These calculated values have been blurred a little, so none is exact

When a complex of a Be atom occupying a Ga site and the O vacancy in β-Ga2O3 is calculated with approximate HSE06, the +1/-1 thermodynamic level (from VBM) is 3.57 eV.

When a complex of the N-on-Se substitution and the Se monovacancy at nearest-neighbour separation in 2H-WSe2 is calculated with approximate HSE06, the energy of the 0/-1 transition above the valence band top is 0.47 eV.

When an O vacancy in alpha-Al2O3 (R-3c) is calculated with approximate HSE06, the ε(+2/+1) referenced to the valence band edge is 3.55 eV.

We ran approximate HSE06 on the Ca_Al-V_Al pair in wurtzite AlN (remark: the host may rearrange around Ca_Al–v_Al(0); the host may rearrange around Ca_Al–v_Al(-1); Ca_Al–v_Al can rearrange into a lower defect) and found that its transition level for 0/-1 relative to the VBM is 2.06 eV.

We ran approximate HSE06 on the first-neighbour pair formed by the Si-on-Hf substitution and the Y_Hf substitutional defect in polar orthorhombic HfO2 and found that its position of the -1/-3 level above the VBM is 5.46 eV.

When one N atom in place of a host O atom directly beside Al on the Sc sublattice in cubic Sc2O3 is calculated with approximate HSE06 (remark: Al_Sc–N_O(+5) can rearrange into a lower defect; the host may rearrange around Al_Sc–N_O(+5)), the +5/+4 thermodynamic level (from VBM) is 0.62 eV.

When a missing zinc atom beside phosphorus on the tellurium site in ZnTe (F-43m) is calculated with approximate HSE06 (remark: P_Te–v_Zn can rearrange into a lower defect), the -2/-3 level, VBM-referenced is 1.77 eV.

When one P atom in place of a host Si atom and the F_O substitutional defect on neighbouring sites in orthorhombic Si2N2O is calculated with approximate HSE06, the E(+1/0) − E_VBM is 2.23 eV.

We ran approximate HSE06 on a complex of a Ge_Si substitution and S at an O site in alpha-quartz SiO2 (P3221) (remark: Ge_Si–S_O(+3) may not be converged; the host may rearrange around Ge_Si–S_O(+3)) and found that its transition level above valence band (+3/+1) is 0.96 eV.

When Ge substituting for Si immediately neighbouring a single N vacancy in β-Si3N4 is calculated with approximate HSE06, the thermodynamic +3/+1 level above the valence band is -0.15 eV.

When Mg on Al's site in rhombohedral perovskite LaAlO3 is calculated with approximate HSE06, the thermodynamic charge transition level (+2/+1) from the valence band is -0.29 eV.

We ran approximate HSE06 on the Ga_In substitutional defect and interstitial F on neighbouring sites in bixbyite In2O3 (remark: Ga_In–F_i can rearrange into a lower defect) and found that its transition level above valence band (0/-1) is 1.97 eV.